Surrogate-model predictions

surrogate r2SCAN+rVV10 predicts that P63/mmc Tl(0001) on Pm-3m ScRh3(111) has a separation work of 2.21 J/m2.
surrogate r2SCAN+rVV10 gives the Cu2GeTe3(121)/ZnAl2O4(111) interface (remark: this method failed a lab check: work of separation) a separation work of 1.4 J/m2.
surrogate r2SCAN+rVV10 predicts that P63/mmc V2GaC(10-10) on I41/amd Sn(101) has a separation work of 1.56 J/m2.
surrogate r2SCAN+rVV10 gives the TaRu(110)/LaMg2(100) interface a separation work of 2.74 J/m2.
surrogate r2SCAN+rVV10 predicts that P-4m2 AlInP2(001) [zincblende (100)] on I4/mmm Sr3Ti2O7(001) has a separation work of 1.11 J/m2.
surrogate r2SCAN+rVV10 gives the SrNbO3(010)/CaZrO3(010) interface (remark: this method failed a lab check: work of separation) a separation work of 2.74 J/m2.
surrogate r2SCAN+rVV10 predicts that Pm-3m TmMg(110) on Fm-3m ThP(100) has a separation work of 1.77 J/m2.
surrogate r2SCAN+rVV10 predicts that the Ni2B(112)–Ca(111) interface (remark: this method has passed no lab check, and failed one on pairs that react) has an ideal work of separation (W_sep) of 3.09 J/m2.